{"compound": "cubic Y₃Al₅O₁₂(110) deposited on monoclinic AlNbO₄(201̄)", "method": "ML-r2SCAN+rVV10 with HSE06 band edges", "valence offset (film less substrate) [eV]": -0.42}
{"compound": "tetragonal AlInAs₂(100) [zincblende (110)] deposited on tetragonal CuInS₂(101)", "method": "ML-r2SCAN+rVV10 with HSE06 band edges", "valence offset (film less substrate) [eV]": 0.20}
{"compound": "P4/nmm LaCuOSe(100) on P-62m SrP(10-10)", "method": "ML-r2SCAN+rVV10 with HSE06 band edges", "valence offset (film less substrate) [eV]": -0.82}
{"compound": "orthorhombic TlI(010) deposited on orthorhombic BaZnOS(010)", "method": "ML-r2SCAN+rVV10 with HSE06 band edges", "valence offset (film less substrate) [eV]": 0.60}
{"compound": "cubic K₂Se(111) deposited on rhombohedral YOF(0001)", "method": "ML-r2SCAN+rVV10 with HSE06 band edges", "valence offset (film less substrate) [eV]": 3.47}
{"compound": "Pn-3m SiC2N4(111) on Pnma Ca3SiO(001)", "method": "ML-r2SCAN+rVV10 with HSE06 band edges", "valence offset (film less substrate) [eV]": -3.75}
{"compound": "tetragonal HfO₂(101) deposited on olivine-type Ca₂GeO₄(101)", "method": "ML-r2SCAN+rVV10 with HSE06 band edges", "valence offset (film less substrate) [eV]": -0.22}
{"compound": "Fm-3m Mg2Si(111) on P63/mmc GaS(0001)", "method": "ML-r2SCAN+rVV10 with HSE06 band edges", "valence offset (film less substrate) [eV]": 2.11}
{"compound": "cubic BaS(100) deposited on tetragonal LaOF(001)", "method": "ML-r2SCAN+rVV10 with HSE06 band edges", "valence offset (film less substrate) [eV]": 1.25}
{"compound": "rhombohedral MgPSe₃(0001) deposited on cubic Rb₂SnCl₆(111)", "method": "ML-r2SCAN+rVV10 with HSE06 band edges", "valence offset (film less substrate) [eV]": 1.37}
{"compound": "monoclinic YTaO₄(010) deposited on tetragonal Ba₃In₂O₆(001)", "method": "ML-r2SCAN+rVV10 with HSE06 band edges", "valence offset (film less substrate) [eV]": -1.42}
{"compound": "tetragonal YPO₄(100) deposited on tetragonal CuGaSe₂(101)", "method": "ML-r2SCAN+rVV10 with HSE06 band edges", "valence offset (film less substrate) [eV]": -3.71}
{"compound": "tetragonal Zn₃P₂(001) deposited on HfO₂(010) [Pbca]", "method": "ML-r2SCAN+rVV10 with HSE06 band edges", "valence offset (film less substrate) [eV]": 4.44}
{"compound": "Pnma Bi2S3(100) on P212121 KAs(001)", "method": "ML-r2SCAN+rVV10 with HSE06 band edges", "valence offset (film less substrate) [eV]": -1.83}
{"compound": "tetragonal Zn₃P₂(100) deposited on rock-salt MgO(100)", "method": "ML-r2SCAN+rVV10 with HSE06 band edges", "valence offset (film less substrate) [eV]": 2.75}
{"compound": "hexagonal CuI(112̄0) deposited on cubic CdSe(110)", "method": "ML-r2SCAN+rVV10 with HSE06 band edges", "valence offset (film less substrate) [eV]": 0.70}
{"compound": "F-43m CdSe(110) on R-3m RbLaO2(0001), fit 2", "method": "ML-r2SCAN+rVV10 with HSE06 band edges", "valence offset (film less substrate) [eV]": -1.29}
{"compound": "tetragonal MnO₂(110) deposited on orthorhombic RbO(001)", "method": "ML-r2SCAN+rVV10 with HSE06 band edges", "valence offset (film less substrate) [eV]": -0.83}
{"compound": "tetragonal Ba₂PbO₄(001) deposited on orthorhombic InPO₄(010)", "method": "ML-r2SCAN+rVV10 with HSE06 band edges", "valence offset (film less substrate) [eV]": 2.64}
{"compound": "tetragonal CaO₂(001) deposited on cubic BaSnO₃(100), lattice match 3", "method": "ML-r2SCAN+rVV10 with HSE06 band edges", "valence offset (film less substrate) [eV]": 0.32}
{"compound": "P4/nmm SrTiN2(001) on F-43m AlP(110)", "method": "ML-r2SCAN+rVV10 with HSE06 band edges", "valence offset (film less substrate) [eV]": 0.92}
{"compound": "Fd-3m Si(111) on I41/a CaMoO4(001)", "method": "ML-r2SCAN+rVV10 with HSE06 band edges", "valence offset (film less substrate) [eV]": 3.88}
{"compound": "trigonal ZrS₂(0001) deposited on trigonal BaMg₂Bi₂(0001)", "method": "ML-r2SCAN+rVV10 with HSE06 band edges", "valence offset (film less substrate) [eV]": -1.74}
{"compound": "half-Heusler YPtSb(110) deposited on rhombohedral Ga₇Te₁₀(011̄2)", "method": "ML-r2SCAN+rVV10 with HSE06 band edges", "valence offset (film less substrate) [eV]": 0.96}
{"compound": "sulvanite-type Cu₃TaTe₄(110) deposited on cubic GeTe(110)", "method": "ML-r2SCAN+rVV10 with HSE06 band edges", "valence offset (film less substrate) [eV]": -0.43}
{"compound": "P-4m2 AlInP2(100) [zincblende (110)] on Fm-3m BaTe(100)", "method": "ML-r2SCAN+rVV10 with HSE06 band edges", "valence offset (film less substrate) [eV]": -0.02}
{"compound": "cubic Ar(100) deposited on layered antiperovskite Na₄OI₂(001)", "method": "ML-r2SCAN+rVV10 with HSE06 band edges", "valence offset (film less substrate) [eV]": -5.62}
{"compound": "rhombohedral RbNdS₂(101̄4) deposited on monoclinic As₂Se₃(010)", "method": "ML-r2SCAN+rVV10 with HSE06 band edges", "remark": "4f levels left out", "valence offset (film less substrate) [eV]": -0.03}
{"compound": "monoclinic GeS₂(001) deposited on orthorhombic RuAs₂(010)", "method": "ML-r2SCAN+rVV10 with HSE06 band edges", "valence offset (film less substrate) [eV]": -1.22}
{"compound": "tetragonal RbN₃(100) deposited on orthorhombic In₄Te₃(010)", "method": "ML-r2SCAN+rVV10 with HSE06 band edges", "valence offset (film less substrate) [eV]": -2.37}
{"compound": "rhombohedral MgAl₂Se₄(0001) deposited on hexagonal BN(0001)", "method": "ML-r2SCAN+rVV10 with HSE06 band edges", "valence offset (film less substrate) [eV]": 1.38}
{"compound": "orthorhombic SrN₆(001) deposited on triclinic Te₃SeO₈(001)", "method": "ML-r2SCAN+rVV10 with HSE06 band edges", "valence offset (film less substrate) [eV]": -0.02}